Machine-learning estimates, not calculations

We ran surrogate r2SCAN+rVV10 on a potassium niobate (010) [Amm2]/cesium chloride (110) [Pm-3m] junction and found that its work of separation is 0.68 J/m².
We ran surrogate r2SCAN+rVV10 on a cobalt monogermanide (100) [C2/m]/cesium hexafluorogermanate (110) [Fm-3m] junction (remark: this method failed a lab check: work of separation) and found that its work of separation is 0.37 J/m².
We ran surrogate r2SCAN+rVV10 on a copper(II) sulfide (0001) [P63/mmc]/nickel antimonide (0001) [P63/mmc] junction and found that its work of separation is 2.9 J/m².
When P63/mmc Ti2GaN(0001) on P63/mmc Sr(0001) is calculated with surrogate r2SCAN+rVV10, the work of separation is 2.1 J/m².
We ran surrogate r2SCAN+rVV10 on I41/amd Mo2N(001) on C2/m TiO(20-1) and found that its work of separation is 3.74 J/m².
We ran surrogate r2SCAN+rVV10 on a manganese aluminum (001) [P4/mmm]/lithium orthoniobate (100) [I-43m] junction (remark: this method failed a lab check: work of separation) and found that its work of separation is 1.33 J/m².
We ran surrogate r2SCAN+rVV10 on a TaNi2 (110) [I4/mmm]/cobalt (0001) [P63/mmc] junction and found that its work of separation is 4.58 J/m².
When C2/c Pd5B2(100) on Pm-3m LaMg(110) is calculated with surrogate r2SCAN+rVV10, the work of separation is 3.18 J/m².